Estimates, from a fitted model

# ML-estimated Debye characteristic temperature [K]; ML-estimated Hill shear modulus [GPa]; ML-estimated atomic volume [Å³]
YSbO₄ = 469 69 12.62
Mo₅P₁.₈B₁.₂ = 488 130 13.03
MgTaCu = 302 56 16.41
TbOsV₂ = 267 46.8 17.17
Ce4Zn2As5 = 256 37.2 24.8
Si₀.₉₅Ni₀.₀₅Te₂ (P3̄m1) = 154 10.5 31.5
EuAuTe = 165 23.3 27.8
GdAsSe₄ = 196 16.9 26.2
YbV2 = 210 28.0 18.85
BaSbO = 205 21.6 26.6
Ga₄SbP₃ = 381 47.8 22.1
ScNb₄C₃ = 561 124 13.36
Gd₀.₆Lu₀.₄ = 175 24.5 31.4
Ir₃Sb₁₄ (Fddd) = 242 46.9 25.2
Ta₄SiNi = 342 123 15.73
Mn₂.₇Ge₀.₂Ga₀.₈ (I4/mmm) = 382 63 13.69
BaGaH₅ = 282 16.0 13.73
CaAlGe = 286 33.1 22.8
Cu0.1Ag0.9Cl = 152 7.5 21.6
Sc₅As₃ (I4/mcm) = 376 55 19.89
V₀.₂₈Nb₀.₇₂ = 286 37.7 17.02
Co₃CdC = 415 86 11.28
Si2N3 (R-3c) = 1075 172 9.62
Yb(InPd)₂ = 184 25.2 20.7
Ba₃P₄Ir₄ = 247 43.6 21.3
SmB2Fe2C = 503 93 11.17
Zr6Fe21Mo6C10 = 475 98 11.56
Fe₀.₉Co₀.₁Sb₂S₄ = 241 18.2 21.7
LiCeON = 457 66 12.66
Cu₃Ge₆Ta₅Y₃ = 345 76 17.65
LuCo1.92Ni0.08 = 287 52 14.93
NdFe3B2 = 454 83 12.12